Learned estimates of DFT results for real and hypothetical materials

ML-r2SCAN run on GaAu₂Ca (space group Pnma) finished: rigidity modulus = 26.6 GPa
ML-r2SCAN+rVV10 run on C6H4CdNO5P (space group P21/c) finished: electron effective mass m* = 7.0 m_0